Estimated by a model fitted to DFT

estimated DFT-HSE06 run on monoclinic hafnium oxide (P2_1/c), silicon at the hafnium position complexed with sodium at an interstitial site (remark: shallow levels aren't counted) finished: acceptor ionization energy (0/-) = 4.71 eV
surrogate DFT-HSE06 run on 4H-silicon carbide, hafnium at the carbon position complexed with cobalt at an interstitial site finished: association energy (neutral defects, > 0 is attractive) = 0.7 eV